Surrogate-model predictions for materials that may not exist

Within ML-r2SCAN on a learned potential's paths, copper vacancy diffusion in CoCu₂SiSe₄ (I-42m, #121) (ion charge: 1, path: the easiest) is found to have a migration barrier of 0.78 eV. SnNa₄Si₂Se₆ (C2, #5) was studied in ML-HSE06, where its estimated band gap equals 2.37 eV. Within ML-r2SCAN, TaTi₂B₆ (R-3m, #166) is found to have a shear modulus of 249 GPa. Within ML-r2SCAN, Pd₄Mg₃Sc (Pmma, #51) is found to have a shear modulus of 33.0 GPa. Within ML-r2SCAN+U+rVV10, the (01-1) Al₂Zn₅O₁₀ surface (P-1, #2) is found to have a surface energy of 0.97 J/m². Within ML-HSE06, FeCo₃Ca₂Sr₂O₁₂ (Pm, #6) is found to have an estimated band gap of 0.00 eV. Pd(001) on an anti-CdI2-type Nb₂C(01−11) substrate was studied in ML-r2SCAN+rVV10 (remark: this method failed a lab check), where its work of separation equals 4.40 J/m². Within an ML model of a dielectric-dependent hybrid + SOC, an YGaO₃/SrTiO₃ heterostructure on Ba₀.₅Pb₀.₅SnO₃(001) (remark: this method failed a lab check) is found to have a hole barrier from the first layer into the second of -0.39 eV.